These calculated values have been blurred a little, so none is exact

Task: estimate the approximate HSE06 result for substitutional Lu on the Hf sublattice beside C replacing an O atom in monoclinic HfO2 (remark: the host may rearrange around C_O–Lu_Hf(+5); C_O–Lu_Hf(+5) may not be converged; the host may rearrange around C_O(+6); C_O(+6) may not be converged).
Answer: binding energy for C_O(+6) + Lu_Hf(-1) → C_O–Lu_Hf(+5) 1.51 eV

Q: What does approximate HSE06 give for a complex of the P_Si substitutional defect and P at a site normally held by Si at nearest-neighbour separation in β-Si3N4?
A: The 0/-2 level relative to the VBM is 4.53 eV.

Task: estimate the approximate HSE06 result for a complex of an empty C lattice site and the C vacancy at nearest-neighbour separation in beta-SiC.
Answer: binding energy at E_F = the conduction band's bottom 0.99 eV

Task: estimate the approximate r2SCAN result for interstitial arsenic diffusion in Y3Al5O12 in Ia-3d (garnet, charge +3).
Answer: migration barrier (along [1 1 1]) 0.71 eV

Task: estimate the approximate HSE06 result for Al in place of one Y atom next to Ca replacing an Y atom in bixbyite Y2O3.
Answer: transition level above valence band (0/-1) 0.91 eV

Q: What does approximate HSE06 give for a complex of La on the Al sublattice and a single Zr atom replacing Al at nearest-neighbour separation in α-Al2O3?
A: The charge-conserving binding energy for La_Al(0) + Zr_Al(+1) → La_Al–Zr_Al(+1) is 0.76 eV.

Task: estimate the approximate HSE06 result for Si on the Hf sublattice in the first coordination shell of Ti occupying one Hf site in hafnon, HfSiO4.
Answer: energy of the +1/0 transition below the conduction band bottom 6.56 eV

Q: What does approximate r2SCAN give for interstitial F atoms with charge -1 in GaAs in F-43m (zinc-blende)?
A: The migration energy (in all three dimensions) is 1.53 eV.

Task: estimate the approximate r2SCAN result for mobile interstitial Sb in the +5 charge state in MgO (rock-salt) (remark: 1 of the search's elastic bands or relaxations gave no result, which could hide a lower path; In r2SCAN another form that isn't compact lies up to 0.5 eV below the one that the barrier counts from).
Answer: energy barrier for diffusion (excluding formation) (in all three dimensions) 3.71 eV

Q: What does approximate r2SCAN give for migration of interstitial fluorine in BN in P63/mmc (hexagonal, charge -1)?
A: The migration barrier (within the (0 0 1) plane) is 0.58 eV.

Q: What does approximate HSE06 give for Si on Zr's site next to Ti on Zr's site in m-ZrO2 (remark: some electrons of Si_Zr–Ti_Zr(-2) may be the host's own; some electrons of Si_Zr–Ti_Zr(-3) may be the host's own)?
A: The -2/-3 charge-state transition energy above the VBM is 5.03 eV.

Task: estimate the approximate HSE06 result for a complex of indium substituting for tin and niobium on the tin site in rutile SnO2 in P42/mnm.
Answer: transition level below conduction band (+1/0) 2.5 eV